ML-r2SCAN+U gives CuCr2O6 (space group #12) (temperature: 300 K) a percentage of the inverse lifetime of heat-carrying phonons due to four-phonon collisions of 16.2.
ML-r2SCAN+rVV10 gives La5Sn2Bi5TeP (space group #38) an interband part of Im ε(ω) at a photon energy of 0.75 eV of 25.1.
ML-r2SCAN predicts that NbRh2Cu (space group #123) has a solar absorptance at zero transmittance of 37.9 %.
ML-r2SCAN predicts that Sc4FGaO (space group Cmcm) has an interband part of Im ε(ω) at a photon energy of 0.75 eV of 28.3.
ML-r2SCAN and r2SCAN+rVV10 gives Li5Ag10S6IBr2 (space group I4/mcm) a phonon contribution to the static permittivity of 6.8.
ML-r2SCAN predicts that YIr6Sn6 (space group #191) has an elastic modulus c33 of 348 GPa.
ML-r2SCAN predicts that Sr6Zn11Cu3Rh2 (space group #87) has a volume-specific absorption cross-section σ_abs/V of a small sphere in H₂O (700–1350 nm) of 5.51 μm²/μm³.
ML-r2SCAN predicts that Ca3Mg2Rh (space group C2/c) has an elastic modulus c44 of 21.0 GPa.